These calculated values have been blurred a little, so none is exact.

Using approximate r2SCAN, we find that the 2D migration barrier in the (0 0 1) plane for Ni migration by the interstitial mechanism in WS2 (P63/mmc, bulk 2H, charge 0) is 1.5 eV.
In the approximate r2SCAN description of a crystalline chromium/a-HfO$_{2}$ stack, with 4.5 interfacial O atoms per nm² (remark: a learned potential made the glass), the work per unit area to separate the interface without relaxation is 2.9 J/m^2.
[approximate r2SCAN] The upper limit on E$_{mig}$ for 3D diffusion for migration of the As$_{Si}$–V$_{Si}$ pair in orthorhombic nickel monosilicide (Pnma, no. 62) is 1.73 eV.
Note on a crystalline TiWN$_{2}$/a-ZrO$_{2}$ stack, with 4.5 interfacial O atoms per nm² (remark: a learned potential made the glass): work per unit area to separate the interface without relaxation with approximate r2SCAN is about 4.51 J/m^2.
The value we adopt for the approximate r2SCAN 2D migration barrier in the (0 0 1) plane of Sn migration by the vacancy mechanism in SiC (P63mc, 4H, on Si's site, paired with a vacancy of Si, charge -2, unpaired electrons: 2) is about 2.66 eV.
Note that the approximate r2SCAN site energy w.r.t. the main interface site (substitutional, bulk-like Si) for Be substituting for Ge or Si at the Ge/Si(001) heterointerface (2D concentration of 1.69×10¹⁴ atoms per cm²) is about 1.1 eV.
Property: binding energy (positive = bound) for neutral defects; system: a sodium-on-zinc substitution adjacent to a magnesium-on-zinc substitution in zinc oxide (remark: a level of Mg_Zn–Na_Zn(0) may be missing; a level of Na_Zn may be missing); approximate HSE06 value: about -0.15 eV.
The approximate HSE06 result for the metastable donor level (1+/0) below E$_{c}$ of a strontium-on-hafnium substitution adjacent to a fluorine-on-oxygen substitution in monoclinic ordered Hf$_{0.5}$Zr$_{0.5}$O$_{2}$ (Pc, no. 7, ordered alloy structure) (remark: the host may rearrange around F_O–Sr_Hf(+1)) is 4.3 eV.
Property: relative energy of the most stable configuration found at 5.08 Å separation (q = +2, closest pair set to zero); system: a tin-on-indium substitution adjacent to a silicon-on-indium substitution in cubic indium(III) oxide; approximate r2SCAN value: about 0.13 eV.
Approximate HSE06 predicts the binding energy (positive = bound) for Sn$_{C}^{×}$ + V$_{C}^{••}$ ⇌ (Sn$_{C}$-V$_{C}$)$^{••}$ for a lattice vacancy adjacent to substitutional tin in cubic carbon (Fd$\bar{3}$m, no. 227) to be about 9.53 eV.
The table lists the approximate r2SCAN upper limit on E$_{mig}$ for 3D diffusion for vanadium diffusing interstitially in rutile germania (P4$_{2}$/mnm, no. 136, triply positive, unpaired electrons: 2) as 0.81 eV.
Checked the approximate r²SCAN with HSE06 band edges p-type Schottky barrier height for YNi/β-Ga$_{2}$O$_{3}$(100) (remark: this method failed its lab check) and got 3.9 eV.
Approximate r2SCAN puts the impurity segregation energy (interface minus bulk Si$_{0.5}$Ge$_{0.5}$) for substitutional Al on Ge or Si sites at the Si$_{0.5}$Ge$_{0.5}$/Ge(001) interface (2D concentration of 0.78×10¹⁴ atoms per cm²) (remark: the alloy is an ordered stand-in) at -0.2 eV.
Applied to a Σ7(123) grain boundary in Rh with H in hole 1 and S in hole 3 and H for its roomy atom and P for its tight atom, approximate r²SCAN (VASP, on a learned potential's structure, coarse mesh) gives the segregation energy per defect as -1.07 eV.
In approximate r2SCAN, the migration barrier for 3D percolation associated with migration of the N$_{Se}$–V$_{Se}$ pair in zinc selenide (singly positive) is 2.3 eV.
The approximate r2SCAN number for the vacancy–solute binding energy (positive values indicate attraction) of migration of the Al$_{Pt}$–V$_{Pt}$ pair in platinum is 0.01 eV.
For reference, the approximate r2SCAN vacancy–solute binding energy (positive values indicate attraction) for migration of the Ru$_{Al}$–V$_{Al}$ pair in aluminum is about 0.11 eV.
Modelling a tellurium-on-phosphorus substitution adjacent to a nitrogen-on-phosphorus substitution in gallium phosphide with approximate r2SCAN, one finds that the relative energy of the most stable configuration found at 5.45 Å separation (q = +1, closest pair set to zero) is 0.26 eV.
